Estimated by a model fitted to DFT

LaSn₃(110) (Pm3̄m)/YPt₂(110) (Fd3̄m) interface by ML-estimated r2SCAN+rVV10 → work of separation 2.5 J/m²
Y₂C(0001) (R3̄m)/ZrC(100) (Fm3̄m) interface by ML-estimated r2SCAN+rVV10 → work of separation 2.21 J/m²
Al(111) on TiSi(001) (FeB structure) by ML-estimated r2SCAN+rVV10 (remark: this method has passed no lab check, and failed one on pairs that react) → work of separation 2.3 J/m²
Dy(101̄0) (P6₃/mmc)/BaAg₂(011) (Imma) interface by ML-estimated r2SCAN+rVV10 → work of separation 1.43 J/m²
ZrMo₂O₈(111̄) (C2/c)/ZrS₂(0001) (P3̄m1) interface by ML-estimated r2SCAN+rVV10 → work of separation 0.26 J/m²
PtCoO₂(0001) (R3̄m)/MoP(101̄0) (P6̄m2) interface by ML-estimated r2SCAN+rVV10 → work of separation 5.3 J/m²
Cs₂ZrCl₆(100) (Fm3̄m)/AgScO₂(011̄2) (R3̄m) interface by ML-estimated r2SCAN+rVV10 → work of separation 0.23 J/m²
YIr₂(111) (Fd3̄m)/PrMg(100) (Pm3̄m) interface by ML-estimated r2SCAN+rVV10 → work of separation 3.33 J/m²
ErMg(111) (Pm3̄m)/PtSi(100) (Pnma) interface by ML-estimated r2SCAN+rVV10 → work of separation 3.56 J/m²
Ti(0001)/SnO₂(100) by ML-estimated r2SCAN+rVV10 (remark: this method failed a lab check: a work of adhesion's change between two substrates) → work of separation 6.44 J/m²
ScB₂(112̄0) (P6/mmm)/YAg(111) (Pm3̄m) interface by ML-estimated r2SCAN+rVV10 → work of separation 2.88 J/m²
ZrSi₂(021) (Cmcm)/LiPd(101̄1) (P6̄m2) interface by ML-estimated r2SCAN+rVV10 → work of separation 2.66 J/m²